Estimates, from a fitted model

ML-estimated bulk modulus [GPa]:
B₀.₁₉W₀.₈₁ = 360
BaRb₃S₇Sc₃ = 47
GaSbTi₂ = 110
Ga₇Ge₆O₂₄Rb₃ = 60
Hf0.2Zr0.8Fe2 [Fd-3m] = 150
CaN₇Si₄Y = 180
Al₄Os = 140
O₁₅S₄Sm₂ [P1̄, #2] = 49
Ca₂O₄Ti = 140
Ca(HfSb3)4 = 76
CeGe₀.₇₅Si₀.₂₅ = 67
HLaO₂ = 78
PRhV = 210
Ni₂O₄Sn = 190
Hg₂MgSb = 49
TeSn2S = 35
BaMnH9 = 27
NOV = 120
BaO₁₁V₆ = 180
AlSmTe₃ = 34
N₃Pr₂ = 120
C₂GeZr₃ = 180
Ce₂N₃ = 140
Na3GaH6 = 19
Te₃Ti = 41
Co₃Li [I4/mcm, #140] = 120
Er2Hf4CN6 = 220
Ce2In8Fe = 65
BNaO₄Sn = 90
BRu₃ = 310
Ge0.69Si0.31C1.017B0.015 = 200
BaBi₁₅Br₃O₂₅S = 51